Ta2B/InAlP2(001) Schottky contact by ML-DFT-r2SCAN -> interface energy 0.91 J/m²
CuZn (No. 62), zinc–copper anti-site defect pair, charge: 0 by ML-DFT-r2SCAN -> energy to exchange two nearby atoms 0.34 eV
In0.6875Ga0.3125P/InP on In0.1875Ga0.8125As(001) by ML-HSE06 + spin-orbit coupling (remark: this method failed a lab check) -> hole barrier from the first layer into the second -0.09 eV
Nd3O16Pa4Pm (No. 115) by ML-DFT-r2SCAN -> energy of formation -3.92 eV/atom